Machine-learning estimates, not calculations

Fd-3m LaNi2(100) on P21/m HfS3(001) was studied in ML-predicted r2SCAN+rVV10 (remark: this method failed a lab check: work of separation), where its work of separation equals 1.8 J/m².

Within ML-predicted r2SCAN+rVV10, an orthorhombic TaNi3 (010)/tetragonal TiAl (101) junction is found to have a work of separation of 4.6 J/m².

Fm-3m GeTe(110) on I-42d AgInSe2(103) was studied in ML-predicted r2SCAN+rVV10, where its work of separation equals 0.5 J/m².

an orthorhombic RuAs2 (001)/hexagonal MoTe2 (0001) junction was studied in ML-predicted r2SCAN+rVV10, where its work of separation equals 0.9 J/m².

Within ML-predicted r2SCAN+rVV10, a cubic Ir (110)/tetragonal VNi3 (101) junction is found to have a work of separation of 7 J/m².

a tetragonal Mo5Si3 (110)/cubic ScNiSb (110) junction was studied in ML-predicted r2SCAN+rVV10 (remark: this method failed a lab check: work of separation), where its work of separation equals 2.8 J/m².

Fd-3m YRh2(100) on P21/m HfSe3(001) was studied in ML-predicted r2SCAN+rVV10 (remark: this method failed a lab check: work of separation), where its work of separation equals 1.8 J/m².

Within ML-predicted r2SCAN+rVV10, a cubic Po (100)/orthorhombic AlInN2 (110) [wurtzite (10-10)] junction (remark: this method failed a lab check: work of separation) is found to have a work of separation of 1 J/m².